Rough figures, taken from calculations and perturbed at random

Compound & Symmetry & System & Method & Result \\
\hline
HfO$_2$ & Pca2$_1$ & Ti–H complex ($\mathrm{Ti_{Hf}}$–$\mathrm{H_{i}}$) & approximate HSE06 & complex binding energy for neutral pair from neutral constituents (positive = bound) 2.4 eV \\
4H-SiC & P6$_3$mc & O–P complex ($\mathrm{O_{C}}$–$\mathrm{P_{C}}$) & approximate HSE06 & complex binding energy for Fermi level in the middle of the gap (positive = bound) -0.23 eV \\
Si & - & F–F complex ($\mathrm{F_{i}}$–$\mathrm{F_{i}}$) & approximate HSE06 & complex binding energy for Fermi level in the middle of the gap (positive = bound) 0.47 eV \\
beta-Ga$_2$O$_3$ & - & In–Li complex ($\mathrm{In_{Ga}}$–$\mathrm{Li_{Ga}}$) & approximate HSE06 & complex binding energy for $\mathrm{In_{Ga}}$[0] + $\mathrm{Li_{Ga}}$[−1] ⇌ ($\mathrm{In_{Ga}}$–$\mathrm{Li_{Ga}}$)[−1] (positive = bound) 0.27 eV \\